{"formula": "In2 Pd8 Se1", "sg": "P4/mmm, no. 123", "xc": "ML-r²SCAN", "formation energy from the elements [eV atom⁻¹]": -0.44}
{"formula": "C2 Cr1 Ge2 Mn3", "sg": "P3m1, no. 156", "xc": "ML-r²SCAN", "formation energy from the elements [eV atom⁻¹]": -0.05}
{"formula": "Ag2 Au2 Sr7", "sg": "Imm2, no. 44", "xc": "ML-r²SCAN", "formation energy from the elements [eV atom⁻¹]": -0.39}
{"formula": "Ag2 Br4 K1 Rb1", "sg": "I222, no. 23", "xc": "ML-r2SCAN+rVV10", "formation energy from the elements [eV atom⁻¹]": -1.17}
{"formula": "N2 Sc3 Si1", "sg": "P-3m1, no. 164", "xc": "ML-r2SCAN+rVV10", "formation energy from the elements [eV atom⁻¹]": -1.67}
{"formula": "Cu2 Sb2 Se1 Sr1", "sg": "Cmcm, no. 63", "xc": "ML-r2SCAN+rVV10", "formation energy from the elements [eV atom⁻¹]": -0.58}
{"formula": "Eu2 Ni9 O46 P12 Zr1", "sg": "Amm2, no. 38", "xc": "ML-r2SCAN+U", "formation energy from the elements [eV atom⁻¹]": -2.26}
{"formula": "La3 S7 Sb1 Zn1", "sg": "P63, no. 173", "xc": "ML-r²SCAN", "formation energy from the elements [eV atom⁻¹]": -1.74}